Approximate values from a learned model for possibly hypothetical materials (not first-principles results):

Formula	Symmetry	Functional	Result
As1 Ta1	Fm-3m	an ML model of the bands' velocities (r2SCAN, with PBEsol's spin-orbit correction)	unscreened plasma frequency ω<sub>p</sub> from the r²SCAN functional 7.47 eV
Pt1 Ta2 Te6	C2/m	ML-r²SCAN	ħω_p 1.97 eV
Hf4 Ho3 O8 Sc1	R-3m	ML-r²SCAN	ħω_p 3.19 eV
Ga1 Na4 Ni2 Zn1	P4/mmm	ML-r²SCAN	ħω_p 4.41 eV
Mo12PdGe3	Pmmm	ML-r²SCAN	ħω_p 3.76 eV
GdY7	P-62m	ML-r²SCAN	ħω_p 1.93 eV
Al2 Au4 Si1	P2<sub>1</sub>/m	ML-r²SCAN	ħω_p 4.99 eV
Ca3Ga7Cu5Ni4Ir3	C2/m	ML-r²SCAN	ħω_p 3.40 eV
Ge1 Si2 V5	I4/mcm	ML-r²SCAN	ħω_p 2.78 eV
Au1 Fe1 Ta1	P6<sub>3</sub>/mmc	ML-r²SCAN	ħω_p 3.26 eV
Al3 Au6 Fe10 In12 Zn5	P-3m1	ML-r²SCAN	ħω_p 3.28 eV
Al2 Ca2 Zn1	P-6m2	ML-r²SCAN	ħω_p 4.00 eV
Al1 Fe2 Ga1 Ru4	P4/mmm	ML-r²SCAN	ħω_p 3.91 eV
Ag7 Pt5	P-3m1	ML-r2SCAN+rVV10	ħω_p 6.20 eV
In2 La1 Pt3	Pnma	ML-r²SCAN	ħω_p 3.10 eV
Ti2Ni2CN	P63/mmc	ML-r²SCAN	unscreened plasma frequency ω<sub>p</sub> from the r²SCAN functional 3.27 eV
Rh1 Sn1 Ti1	Pnma	ML-r²SCAN	ħω_p 2.41 eV
As1 Co3 Fe1 P3	P4/nmm	ML-r²SCAN	ħω_p 3.50 eV
C1 Ca1 Ir2	P4/mmm	ML-r²SCAN	ħω_p 4.50 eV
Ba4 O12 Rh3 Ta1	R-3m	ML-r²SCAN	ħω_p 0.64 eV
Ca2 Rh5 Ti5 Zn8	Pbcn	ML-r²SCAN	ħω_p 2.37 eV
Co4 Ni15 Zn1	P4/mmm	ML-r²SCAN	ħω_p 5.65 eV
Sr2Pt4SnAs3	P-4m2	ML-r²SCAN	ħω_p 4.26 eV
Cr1 Fe1	P4/mmm	ML-r²SCAN	ħω_p 4.39 eV
BaCaAu2In2	P-3m1	ML-r²SCAN	ħω_p 4.17 eV
C3 N1 Ti3 V1	R3m	ML-r2SCAN+rVV10	ħω_p 3.61 eV
Ga5 La1	I4/mmm	ML-r²SCAN	ħω_p 4.49 eV
Ca4 Ge8 Pd9 Pt3	I-4m2	ML-r²SCAN	ħω_p 3.63 eV
Ba1 Mg2 Pt1	P4/mmm	ML-r²SCAN	ħω_p 4.06 eV
Ni3 Sn1	I4/m	ML-r²SCAN	ħω_p 4.62 eV
CaCr4S8	R-3m	ML-r²SCAN	ħω_p 1.32 eV
Ag1 Ir1 Te4	P2/m	ML-r2SCAN+rVV10	ħω_p 2.46 eV